These calculated values have been blurred a little, so none is exact

Calculations on the complex formed by aluminum on the silicon site and interstitial carbon (Al_Si–C_i) in 4H-SiC with approximate hybrid DFT (HSE06) yield a binding energy Eb for Fermi energy at the conduction band edge (positive = bound) of -0.31 eV.
Calculations on the complex formed by interstitial oxygen and interstitial oxygen (O_i–O_i) in bixbyite In2O3 (space group Ia-3, cubic) with approximate hybrid DFT (HSE06) yield a binding energy Eb for O_i[1+] + O_i[1+] ⇌ (O_i-O_i)[2+] (positive = bound) of -0.14 eV.